# Learned estimates of DFT results for possibly hypothetical materials (not simulated directly)

[ML-r2SCAN meta-GGA] Ga in Ru at 600 K: GB segregation free energy = -0.53 eV
[ML-r2SCAN meta-GGA] Al(Ta) alloy at 700 K: GB segregation free energy = -0.31 eV
[ML-r2SCAN meta-GGA] Rh(Be) alloy at 650 K: GB segregation free energy = -0.59 eV
[ML-r2SCAN meta-GGA] Pd(Y) alloy at 600 K: GB segregation free energy = -0.44 eV
[ML-r2SCAN meta-GGA] Pt(Hf) alloy at 400 K: GB segregation free energy = -0.11 eV
[ML-r2SCAN meta-GGA] Al(S) alloy at 400 K: GB segregation free energy = -1.10 eV
[ML-r2SCAN meta-GGA] Tl in Cu at 400 K: GB segregation free energy = -0.77 eV
[ML-r2SCAN meta-GGA] Ti(As) alloy at 550 K: GB segregation free energy = -0.47 eV
[ML-r2SCAN meta-GGA] Au(Ga) alloy at 700 K: GB segregation free energy = -0.29 eV
[ML-r2SCAN meta-GGA] Cu(Be) alloy at 650 K: GB segregation free energy = -0.40 eV
[ML-r2SCAN meta-GGA] Mo(K) alloy at 800 K: GB segregation free energy = -2.25 eV
[ML-r2SCAN meta-GGA] Mo(Ti) alloy at 750 K: GB segregation free energy = -0.10 eV
[ML-r2SCAN meta-GGA] Ag(Cr) alloy at 550 K: GB segregation free energy = -0.04 eV
[ML-r2SCAN meta-GGA] Rh(O) alloy at 750 K: GB segregation free energy = -1.14 eV
[ML-r2SCAN meta-GGA] Ta(W) alloy at 600 K: GB segregation free energy = -0.13 eV
[ML-r2SCAN meta-GGA] Pd(Cl) alloy at 800 K: GB segregation free energy = -0.82 eV
[ML-r2SCAN meta-GGA] Ta(Hg) alloy at 650 K: GB segregation free energy = -0.49 eV
[ML-r2SCAN meta-GGA] Al in Ir at 500 K: GB segregation free energy = -0.26 eV
[ML-r2SCAN meta-GGA] F in Pd at 600 K: GB segregation free energy = -0.70 eV
[ML-r2SCAN meta-GGA] Cr in Pt at 400 K: GB segregation free energy = 0.05 eV
[ML-r2SCAN meta-GGA] Ge in Cu at 900 K: GB segregation free energy = -0.37 eV
[ML-r2SCAN meta-GGA] Pt(Li) alloy at 550 K: GB segregation free energy = 0.01 eV
[ML-r2SCAN meta-GGA] Ru(Sn) alloy at 400 K: GB segregation free energy = -0.71 eV
[ML-r2SCAN meta-GGA] La in Al at 550 K: GB segregation free energy = -1.81 eV